The (2-1-13) face of Sc2Ca6Ba3Se2O18 (No. 148) was studied in ML-r²SCAN, where its ionisation energy equals 4.60 eV. Within ML-r²SCAN, Er2NiCu3Ge4 (P-4m2) is found to have a ρ(300 K) of 18.8 uOhm cm. Within ML-r2SCAN+rVV10, a Sb2Te(0001) (P-3m1)/AlAs(100) (F-43m) stack (remark: this method failed a lab check) is found to have an interfacial work of separation of 0.60 J/m2. ZrCa2S4 (No. 55) was studied in ML-r²SCAN, where its formation enthalpy equals -2.16 eV per atom. Within ML-r2SCAN+rVV10, Bi2TeSe2 (No. 71) is found to have a CBM effective mass of 0.143 m_0. Within ML-DD-RSH-CAM, a K-on-Ac antisite defect (KAc) in KAcN4H8 (No. 15) (remark: further charges may be stable) is found to have a (+/0) thermodynamic transition level above the valence band edge of 1.80 eV. Within ML-r2SCAN+rVV10, a BaSrTi2O6(100) (I4mm) [perovskite (110)]/Y3Ge4(001) (Cmcm) stack (remark: this method failed a lab check) is found to have an interfacial work of separation of 1.66 J/m2. The (010) face of Sn2Ni2Sr (No. 70) was studied in ML-r²SCAN, where its work function Φ equals 3.73 eV. Be4MgSb2TeS7 (No. 2) was studied in ML-HSE, where its high-frequency relative permittivity equals 6.68. The (0001) face of ScAuS2 (No. 166) was studied in ML-r²SCAN, where its surface energy σ equals 0.52 J/m2. The (011) face of BiYCaSe4 (No. 10) was studied in ML-r2SCAN+rVV10, where its surface energy σ equals 0.54 J/m2. AuRb2BrF8 (No. 71) was studied in ML-r²SCAN, where its effective mass of a hole (m*_h) equals 9.1 m_0.